Rough figures, taken from calculations and perturbed at random

## wurtzite GaN (space group P63mc), S_N-Zn_Ga pair
approximate HSE06 results
binding energy (positive if they attract) (between neutral defects): 4.11 eV

## polar orthorhombic HfO2, Al_Hf-Mg_Hf complex
approximate HSE06 results
binding energy for E_F pinned at mid-gap: -0.32 eV

## beta-SiC, first-neighbour pair formed by substitutional O on the C site and a single Al atom replacing Si
approximate HSE06 results
binding energy (attraction positive) for Al_Si(-1) + O_C(+2) → Al_Si–O_C(+1): 2.13 eV

## silicon, Pt occupying one Si site with the F interstitial as its nearest neighbour
approximate HSE06 results
energy gain upon Pt_Si(0) + F_i(+1) → Pt_Si–F_i(+1): 0.95 eV